* KNa2SbS4 (I-42m): ML-r2SCAN+rVV10 shifted to the HSE06 gap n(E ⊥ c) at 589 nm 2.13
* Cd3VBr8 (R-3m): ML-r2SCAN+U+rVV10 shifted to the HSE06 gap n(E ⊥ c) at 589 nm 2.02
* BaZnAsF (P3m1): ML-r2SCAN shifted to the HSE06 gap n(E ⊥ c) at 589 nm 3.35
* LaPuCl6 (P-6): ML-r2SCAN+rVV10 shifted to the HSE06 gap n(E ⊥ c) at 589 nm 1.86
* Cs3YAl3As5O20 (P-3m1): ML-r2SCAN shifted to the HSE06 gap n(E ⊥ c) at 589 nm 1.67
* LiI (R-3c): ML-r2SCAN+rVV10 shifted to the HSE06 gap n(E ⊥ c) at 589 nm 2.01
* PaOSeCl (R3m): ML-r2SCAN+rVV10 shifted to the HSE06 gap n(E ⊥ c) at 589 nm 3.46
* CdS2O6F2 (cadmium fluorosulfate) (P-3): ML-r2SCAN shifted to the HSE06 gap n(E ⊥ c) at 589 nm 1.55
* NaPbF3 (R3c): ML-r2SCAN shifted to the HSE06 gap n(E ⊥ c) at 589 nm 1.71
* LaSF (lanthanum fluorosulfide) (P63/mmc): ML-r2SCAN+rVV10 shifted to the HSE06 gap n(E ⊥ c) at 589 nm 2.30
* Ca4As2O (I4/mmm): ML-r2SCAN+rVV10 shifted to the HSE06 gap n(E ⊥ c) at 589 nm 2.99
* Li2MgSiS4 (I-42m): ML-r2SCAN shifted to the HSE06 gap n(E ⊥ c) at 589 nm 2.11
* Pa2O2Cl5 (P63): ML-r2SCAN+rVV10 shifted to the HSE06 gap n(E ⊥ c) at 589 nm 1.90
* TaH4CsBr2 (I41/amd): ML-r2SCAN shifted to the HSE06 gap n(E ⊥ c) at 589 nm 2.01
* C20H20AgF6Ho4P (I-4): ML-r2SCAN+rVV10 shifted to the HSE06 gap n(E ⊥ c) at 589 nm 1.90
* cesium sodium antimonide (Cs2NaSb) (P-3m1): ML-r2SCAN+rVV10 shifted to the HSE06 gap n(E ⊥ c) at 589 nm 3.27
* SiI3 (R-3): ML-r2SCAN+rVV10 shifted to the HSE06 gap n(E ⊥ c) at 589 nm 2.24
* KBi(TeO4)2 (R32): ML-r2SCAN shifted to the HSE06 gap n(E ⊥ c) at 589 nm 2.01
* europium magnesium arsenide (EuMg3As3) (R-3): ML-r2SCAN+rVV10 shifted to the HSE06 gap n(E ⊥ c) at 589 nm 3.33
* Rb2NbBr4Cl2 (I4/mmm): ML-r2SCAN+rVV10 shifted to the HSE06 gap n(E ⊥ c) at 589 nm 1.95
* molybdenum copper chromium fluoride (MoCuCrF6) (P312): ML-r2SCAN shifted to the HSE06 gap n(E ⊥ c) at 589 nm 2.06
* SrLaNTe (R3m): ML-r2SCAN+rVV10 shifted to the HSE06 gap n(E ⊥ c) at 589 nm 2.99
* Ti3V2Zn3Bi6Mo2O24 (R3): ML-r2SCAN+U shifted to the HSE06 gap n(E ⊥ c) at 589 nm 2.70
* Na6Ti2Si3GeO15 (P4/nmm): ML-r2SCAN shifted to the HSE06 gap n(E ⊥ c) at 589 nm 1.69
* potassium yttrium indium bromide (KYIn2Br6) (R3): ML-r2SCAN+rVV10 shifted to the HSE06 gap n(E ⊥ c) at 589 nm 2.03
* barium iron oxide (BaFeO2) (P3121): ML-r2SCAN+U shifted to the HSE06 gap n(E ⊥ c) at 589 nm 2.15
* K3VO3Se (R3c): ML-r2SCAN+rVV10 shifted to the HSE06 gap n(E ⊥ c) at 589 nm 1.89
* Rb3Ta2NI10 (I4/mmm): ML-r2SCAN+rVV10 shifted to the HSE06 gap n(E ⊥ c) at 589 nm 2.79
* Li2MnSiTe4 (I-42m): ML-r2SCAN+rVV10 shifted to the HSE06 gap n(E ⊥ c) at 589 nm 2.78
* F3N (P6/mmm): ML-r2SCAN shifted to the HSE06 gap n(E ⊥ c) at 589 nm 1.38
* cerium cadmium yttrium sulfide (Ce3CdYS7) (R3): ML-r2SCAN shifted to the HSE06 gap n(E ⊥ c) at 589 nm 2.37
* Na2VPN4 (I-4): ML-r2SCAN shifted to the HSE06 gap n(E ⊥ c) at 589 nm 2.52